Machine-learning estimates for materials that may not exist.

ML-r2SCAN meta-GGA predicts that Pt9In2Sn (P4/mmm) (remark: probably metallic, and in good metals electrons carry most of the heat) has an amorphous limit of the lattice thermal conductivity of 0.704 W/m-K.